Predictions of a model fitted to DFT for known or invented materials (not calculations).

With ML-r2SCAN+U, we obtain for LiY7Ni7SiF40 (P1) a hole effective mass of 43 m₀. With ML-r2SCAN+U, we obtain for Ca₂ScIn₂W₂O₁₀ (Pmn2₁, #31) a hole effective mass of 3.18 m₀. With ML-r²SCAN, we obtain for cadmium metatitanate (CdTiO₃) (C2/c, #15) a hole effective mass of 2.47 m₀. With ML-r²SCAN, we obtain for LiLuFeH₆ (F4̄3m, #216) a hole effective mass of 21.2 m₀. Calculations on ZnSb₂Te (R3m, #160) with ML-HSE06 with spin-orbit coupling where it matters, averaged at 300 K, over all directions yield a HSE06 mean hole effective mass m_h* of 0.231 m₀. With ML-r2SCAN+rVV10, we obtain for TaNbBr2O4 (Pnma) a hole effective mass of 2.13 m₀. Calculations on FrCl₃ (Pnma, #62) with ML-r2SCAN+rVV10 yield a hole effective mass of 5.7 m₀. Calculations on C14H12Br2OV (P1) with ML-r2SCAN+rVV10 yield a hole effective mass of 20.9 m₀.